ML estimates for known or invented materials (not simulated directly)

PtRe6Cd2Li3Sr4O25 (C2/m) by ML-DFT-PBEsol -> resistivity ρ at 300 K 91 μΩ·cm